Estimates, from a fitted model

Each compound, then its ML-estimated static dielectric constant
La3Al11Zn3O24 = 10.4
Ca3PtF10 = 6.8
La₄CCl₆O = 12.1
FeSe₀.₃₁S₀.₆₉ = 15.8
Cu0.83Sr0.17V2O6 = 12.0
SrB₂H₆O₇ (P4₂) = 7.3
YErO3 (Pnma) = 20.2
Er4Ti(SeS)4 = 24.6